Calculated results with some random noise added

approximate HSE06 gives a nitrogen substitutional on oxygen adjacent to a strontium substitutional on hafnium in o-HfO$_2$ [Pca2$_1$] (remark: the host may rearrange around N_O–Sr_Hf(+5); N_O–Sr_Hf(+5) may not be converged; the host may rearrange around N_O(+5); N_O(+5) may not be converged) an E$_b$ for (N$_{\mathrm{O}}$-Sr$_{\mathrm{Hf}}$)$^{5+}$ formed from N$_{\mathrm{O}}^{5+}$ + Sr$_{\mathrm{Hf}}^{0}$ (positive means attraction) of 2.2 eV.